ML-r²SCAN with HSE06's shift predicts that a-Al17.4Ti15.2Zr3.6O63.8 (remark: a learned potential made the glass; this method failed a lab check) has an estimated E_Tauc of 4.25 eV.
ML-HSE06 predicts that a-Ga27.4La15.4O43.5N13.7 (remark: a learned potential made the glass) has an estimated bandgap energy with band tails included of 3.60 eV.
ML-r²SCAN with HSE06 band edges predicts that Ce on Cs's site in Cs4CeMo4O16 (C2/m) (remark: further charges may be stable) has a donor level (+/0) above Ev of 3.43 eV.
ML-HSE06 gives a S_{Pt} center in PtB2S4O16 (No. 2) (remark: further charges may be stable) an acceptor level (0/-) above Ev of 3.17 eV.